Estimates, from a fitted model

# ML-estimated tensile modulus [gigapascals]; ML-estimated Debye temperature [K]; ML-estimated room-temperature thermal conductivity [W/(m K)]
B3 Fe4, 332, 670, 22
Cu₂Ga₀.₀₆Ge₀.₉₄Se₃, 56, 240, 1.6
N3 W7, 382, 394, 25
Dy2 Er2 Lu2 O21 Pt6, 204, 368, 3.8
S₁₁.₅₆Zn₁.₄₄, 20.1, 205, 1.8
Fe₀.₈₂Cu₀.₁₈, 170, 398, 58
N1 O3 Ti2 V2, 262, 610, 6.9
Ta₀.₈₈Fe₀.₁₂, 215, 275, 18
Be4 Te9, 48.6, 221, 2.4
Eu₂Si₂O₇ (europium pyrosilicate), 151, 429, 5.0
Zr0.97Ta0.03C0.87, 390, 674, 30
Mo3 O12 Rb2 Te1, 50, 260, 1.2
Pt₀.₀₆Ir₀.₉₄C₀.₉₁, 293, 354, 24
Ba₂HoNbO₆ (barium holmium niobate), 211, 440, 3.0
Tl4Pt3Se14, 44.8, 168, 1.4
Tb₀.₉₅Dy₀.₀₅, 56, 172, 7.1
Pt₀.₁₅Re₀.₈₅, 479, 397, 35
Mn₁.₆Sr₀.₄SiO₄, 130, 516, 2.3
SnPd5, 144, 265, 38
Co1 Ga2 Na2 Nd1 O7, 110, 414, 2.3
B2 Li1, 171, 948, 50
Ta0.05V0.95C, 457, 906, 32
Cu9 Ge4 Li1, 120, 322, 50
Mn₀.₈₅V₀.₁₅C, 345, 743, 14